A machine-learned model estimated all of the following values to approximate the stated functional; they are not calculations or measurements. Some random noise has been added.

The value we adopt for the surrogate r2SCAN meta-GGA segregation energy (energy change on moving the dopant from inside the semiconductor to its most stable interface site) of the Ni_i defect at the buried interface of ReSi (relaxed from COD 4124670)-covered SiGe(001) (remark: an idealized interface) is -1.4 eV.
Q: What is the surrogate r2SCAN meta-GGA bulk-to-interface transfer energy (dopant energy at the best interface site minus that in the semiconductor) for substitutional C on the Si site at the interface that Si(110) forms with Ta (remark: an idealized interface)? A: -1.63 eV.
The short answer is that the surrogate HSE06 hybrid DFT pairing energy for neutral pair from neutral constituents (isolated defects minus complex) for a complex of a substitutional Cd dopant and a substitutional Se dopant (CdGe–SeGe) in diamond-cubic germanium (Fd3̄m, no. 227) is 2.2 eV.
The surrogate r2SCAN meta-GGA number for the energy of segregation (dopant at the optimal interface site minus dopant in the semiconductor) of one Ag atom in an interstitial position placed at the PdIn (CsCl type)-on-Ge(001) interface (remark: an idealized interface) is -1.95 eV.
For the Bi-Cl pair (Bi(Ge)–Cl(i)) in diamond-cubic germanium (Fd-3m, no. 227), the surrogate HSE06 hybrid DFT complex binding energy (neutral defects, energy released on pairing) is 0.3 eV.
Note on an extra Ag atom between lattice sites at an interface site in the V3Si/SiGe(001) stack (remark: an idealized interface): dopant segregation energy (positive if the dopant prefers the semiconductor interior to every interface site) with surrogate r2SCAN meta-GGA is -1.4 eV.
Surrogate HSE06 hybrid DFT puts the binding energy of the added interstitial for a vacancy decorated with two In on adjacent substitutional sites in Ge after capturing an extra Ru atom between lattice sites (remark: all defects neutral) at 2.12 eV.
Surrogate r2SCAN meta-GGA dopant segregation energy (best interface site relative to the semiconductor interior, negative if the interface is preferred) for Sc at an interstitial site at the interface of Rh2Si (Co2Si type) on Si(111) (remark: an idealized interface): -3.1 eV.
